{"compound": "triclinic SrCu2P4", "space_group": "P-1", "method": "ML-r2SCAN+rVV10", "estimated bandgap energy [eV]": 0.0}
{"compound": "cubic Ti2MoZn", "space_group": "F-43m", "system": "(1 1 0) face", "method": "ML-DFT (r2SCAN)", "surface energy γ [J/m^2]": 2.0}
{"compound": "SrAu2Mg2", "space_group": "I4/mmm", "system": "(116) surface", "method": "ML-DFT (r2SCAN)", "work function Φ [eV]": 3.3}
{"compound": "cubic SrHg (110) on top of tetragonal Ba4As2O (001), fit 3", "method": "ML-r2SCAN+rVV10 with HSE06 band edges", "remark": "this method failed a lab check", "Schottky barrier Φ_n [eV]": 0.0}